These calculated values have been blurred a little, so none is exact.

This section concerns a N_O-Cu_i pair in monoclinic hafnia, whose metastable transition level below conduction band (+3/+2) in approximate HSE06 is about 4.70 eV.
What does approximate r²SCAN give for the lowest energy found relative to the nearest pair (charge +2, 4.56 Å apart) of a F_O-F_O pair in rhombohedral LAO (#167)? -0.11 eV.
Turning to Cl migration by the vacancy mechanism in Sc2O3 (Ia-3, bixbyite, on O's site, paired with a vacancy of O, charge +1) (remark: At the lowest form or the saddle a carrier is only weakly bound, and spreads over much of the supercell), the approximate r²SCAN migration barrier (in all three dimensions) amounts to about 2.5 eV.
The value we adopt for the approximate r²SCAN segregation energy (from the interior of Si0.75Ge0.25) of the Si/Si0.75Ge0.25(001) heterostructure with Ga replacing an interfacial Ge or Si atom (1.66×10¹⁴/cm²) (remark: the alloy is an ordered stand-in) is about -0.01 eV.
